Machine-learning estimates, not calculations

When Pd(111)/SiO2(0001) (quartz type) is calculated with surrogate r²SCAN+rVV10 (remark: this method failed a lab check: a work of adhesion's change between two substrates), the W_sep is 0.42 J/m^2.

We ran surrogate r²SCAN+rVV10 on a La10Si8O3(10-10) (P6/mmm)/Cu2SnTe3(121) (Imm2) stack and found that its W_sep is 1.8 J/m^2.

When a TiTe2(0001) (P-3m1)/Ag2BaS2(0001) (P-3m1) stack is calculated with surrogate r²SCAN+rVV10 (remark: this method failed a lab check: work of separation), the W_sep is 0.52 J/m^2.

When a Pt2B(0001) (P63/mmc)/Ag2F(01-11) (P-3m1) stack is calculated with surrogate r²SCAN+rVV10, the W_sep is 2.18 J/m^2.

When P63/mmc Zn(0001) on I4/mcm Co2B(101) is calculated with surrogate r²SCAN+rVV10, the W_sep is 3.13 J/m^2.

When a ScBO3(10-14) (R-3c)/Ag2BaGeS4(001) (I-42m) stack is calculated with surrogate r²SCAN+rVV10, the W_sep is 0.45 J/m^2.

We ran surrogate r²SCAN+rVV10 on a CeO2(110) (Fm-3m)/K3Sb(0001) (P63/mmc) stack and found that its W_sep is 0.85 J/m^2.

We ran surrogate r²SCAN+rVV10 on a TiW(100) (Fd-3m) [bcc (100)]/BaAu2P4(001) (Fddd) stack (remark: this method failed a lab check: work of separation) and found that its W_sep is 4.26 J/m^2.

When Ca(111)/Al2O3(11−20) (corundum type) is calculated with surrogate r²SCAN+rVV10 (remark: this method failed a lab check: a work of adhesion's change between two substrates), the W_sep is 1.44 J/m^2.

We ran surrogate r²SCAN+rVV10 on a SiTe2(10-10) (P-3m1)/Ir(110) (Fm-3m) stack and found that its W_sep is 3.56 J/m^2.

We ran surrogate r²SCAN+rVV10 on an Al(111) (Fm-3m)/LaCu2(10-10) (P6/mmm) stack and found that its W_sep is 2.58 J/m^2.

When a NbO(100) (Pm-3m)/AgLaOS(001) (P4/nmm) stack is calculated with surrogate r²SCAN+rVV10 (remark: this method failed a lab check: work of separation), the W_sep is 2.22 J/m^2.

When TiN(001) on Si-ended W5Si3(110) (W5Si3 structure) is calculated with surrogate r²SCAN+rVV10 (remark: this method has passed no lab check, and failed one on pairs that react), the W_sep is 1.4 J/m^2.

We ran surrogate r²SCAN+rVV10 on a NdPt2(111) (Fd-3m)/BaSiO3(001) (P212121) stack (remark: this method failed a lab check: work of separation) and found that its W_sep is 1.31 J/m^2.

When Immm V3B4(110) on P4/mmm TaRu(111) is calculated with surrogate r²SCAN+rVV10, the W_sep is 4.64 J/m^2.

When Pm-3m LuMg(110) on F-43m ZnS(110) is calculated with surrogate r²SCAN+rVV10 (remark: this method failed a lab check: work of separation), the W_sep is 2.13 J/m^2.

When CuPd(110)/calcium hexaboride-type YB6(111) is calculated with surrogate r²SCAN+rVV10 (remark: this method has passed no lab check, and failed one on pairs that react), the W_sep is 2.63 J/m^2.

When Be(0001)/TaN(110) (rock salt type) is calculated with surrogate r²SCAN+rVV10 (remark: this method has passed no lab check, and failed one on pairs that react), the W_sep is 3.25 J/m^2.

When Ir(111) on Sn-ended CaSnO3(010) (orthorhombic perovskite structure) is calculated with surrogate r²SCAN+rVV10 (remark: this method failed a lab check: a work of adhesion's change between two substrates), the W_sep is 2.04 J/m^2.

We ran surrogate r²SCAN+rVV10 on a MoO2(010) (P21/c)/Cr(100) (Im-3m) stack and found that its W_sep is 2.37 J/m^2.

We ran surrogate r²SCAN+rVV10 on a RuTe2(100) (Pa-3)/GaP(110) (F-43m) stack and found that its W_sep is 1.08 J/m^2.

We ran surrogate r²SCAN+rVV10 on Fm-3m Cu(111) on R-3m SrSn2As2(0001) and found that its W_sep is 1.31 J/m^2.

When Pm-3m ScPd3(100) on P63/mmc Zn(0001) is calculated with surrogate r²SCAN+rVV10, the W_sep is 3.01 J/m^2.

When an Au(100) (Fm-3m)/AgBr(100) (Fm-3m) stack is calculated with surrogate r²SCAN+rVV10 (remark: this method failed a lab check: work of separation), the W_sep is 1.18 J/m^2.

When a NbFeSb(110) (F-43m)/BAs(110) (F-43m) stack is calculated with surrogate r²SCAN+rVV10, the W_sep is 2.01 J/m^2.

When a Hf2Te(100) (C2/m)/MgPd(110) (Pm-3m) stack is calculated with surrogate r²SCAN+rVV10, the W_sep is 1.87 J/m^2.

When a HfGe2(010) (Cmcm)/Ta5N6(0001) (P63/mcm) stack is calculated with surrogate r²SCAN+rVV10, the W_sep is 2.92 J/m^2.

When a BaSnF6(10-10) (R-3)/CaMoO4(001) (I41/a) stack is calculated with surrogate r²SCAN+rVV10, the W_sep is 0.57 J/m^2.

We ran surrogate r²SCAN+rVV10 on a Zr3Al3C5(0001) (P63/mmc)/Bi2O2Se(101) (I4/mmm) stack (remark: this method failed a lab check: work of separation) and found that its W_sep is 2.04 J/m^2.

We ran surrogate r²SCAN+rVV10 on Pm-3m SrTiO3(110) on P-4m2 HgCdTe2(112) [zincblende (110)] and found that its W_sep is 0.35 J/m^2.

We ran surrogate r²SCAN+rVV10 on an YGe(010) (Cmcm)/SrZrO3(010) (Pnma) stack (remark: this method failed a lab check: work of separation) and found that its W_sep is 2.41 J/m^2.

When an YSi2(10-10) (P6/mmm)/TaSb2(001) (C2/m) stack is calculated with surrogate r²SCAN+rVV10, the W_sep is 2.5 J/m^2.